Surrogate-model predictions

* rutile GeO2, Se_int, q = +2: ML-predicted r2SCAN energy barrier for diffusion (excluding formation) 1.08 eV
* SiC, interstitial P [+3], 3C: ML-r2SCAN migration energy 2.38 eV
* zinc-blende CdTe, interstitial N atoms in charge state +1: ML-estimated r2SCAN energy barrier for diffusion (excluding formation) 0.83 eV
* wurtzite ZnO, interstitial Mo atom with charge +3: ML-r2SCAN migration energy 1.21 eV
* WSe2 (P63/mmc), S migration by the interstitial mechanism, bulk 2H, charge -2: estimated HSE06 migration enthalpy 1.29 eV
* AlN (P63mc), diffusing Sr interstitials in the +2 charge state, wurtzite: ML-estimated HSE06 migration barrier 1.13 eV
* TiSi2 (Fddd), C_Si–V_Si pair, C54: estimated r2SCAN kinetic barrier to long-range diffusion 1.03 eV
* Y3Al5O12 (Ia-3d), interstitial As atom carrying total charge -1, garnet: ML-r2SCAN rate-limiting migration barrier 0.72 eV
* wurtzite GaN, +1 state of Ag_i: estimated r2SCAN long-range migration barrier 0.75 eV
* zinc-blende GaP, Ge_int [+2]: ML-predicted r2SCAN energy barrier for diffusion (excluding formation) 1.36 eV
* rutile SnO2, Ge interstitial with charge +2: ML-estimated HSE06 long-range migration barrier 0.82 eV
* zinc-blende AlAs, P on the As site paired with a As vacancy with charge +3: ML-HSE06 diffusion barrier 2.12 eV
* rock-salt TiC, Y_Ti + V_Ti complex: estimated r2SCAN energy barrier for diffusion (excluding formation) 5.21 eV
* MgO (Fm-3m), Ge migration by the interstitial mechanism, rock-salt, charge +4: surrogate r2SCAN migration barrier 2.1 eV
* ZrO2 (P42/nmc), interstitial Hf atom [+2], tetragonal: surrogate HSE06 migration barrier 2.14 eV
* Si3N4 (P63/m), Ag migration by the interstitial mechanism, β-phase, charge +2: surrogate r2SCAN activation energy for migration 0.2 eV
* InP (F-43m), Al migration by the interstitial mechanism, zinc-blende, charge +3: surrogate HSE06 migration enthalpy 1.46 eV
* Si2N2O (Cmc21), migration of interstitial Zr, orthorhombic, charge 0: ML-predicted HSE06 migration barrier 0.98 eV
* BN, Re interstitial carrying total charge +2, hexagonal: ML-estimated r2SCAN migration enthalpy 0.73 eV
* NiSi2 (Fm-3m), interstitial F, fluorite-type: surrogate r2SCAN energy barrier for diffusion (excluding formation) 0.71 eV
* Sc2O3, O-site Te with an adjacent O vacancy in the +2 charge state, bixbyite: ML-predicted HSE06 energy barrier for diffusion (excluding formation) 2.9 eV
* ZnSe, Zn-site Si with an adjacent Zn vacancy, q = -2, zinc-blende: ML-estimated HSE06 migration barrier 1.68 eV
* ZnTe, B_Zn with a neighbouring V_Zn in charge state -1, zinc-blende: surrogate HSE06 migration energy 1.79 eV
* diamond, interstitially diffusing Zr in charge state +1: ML-r2SCAN diffusion barrier 2.45 eV
* BAs (F-43m), migration of interstitial rhenium, zinc-blende, charge +1: ML-estimated r2SCAN migration barrier 1.77 eV
* silicon, interstitially diffusing Sn carrying total charge +1: ML-estimated HSE06 energy barrier for diffusion (excluding formation) 1.06 eV
* Al2O3 (R-3c), migration of interstitial Sc, corundum, charge +1: ML-r2SCAN energy barrier for diffusion (excluding formation) 2.69 eV
* HfO2 (P21/c), migration of interstitial aluminum, monoclinic, charge +1: ML-estimated r2SCAN migration energy 2.54 eV
* bulk 2H-WS2, Ge_int, q = 0: ML-predicted r2SCAN energy barrier for diffusion (excluding formation) 0.98 eV
* La2O3 (P-3m1), migration of interstitial arsenic, hexagonal, charge +1: ML-HSE06 long-range migration barrier 1.01 eV
* TiO2 (P42/mnm), Hf migration by the interstitial mechanism, rutile, charge +2: ML-HSE06 migration barrier 1.91 eV
* orthorhombic YF3, Ge_i in charge state +4: surrogate r2SCAN rate-limiting migration barrier 1.94 eV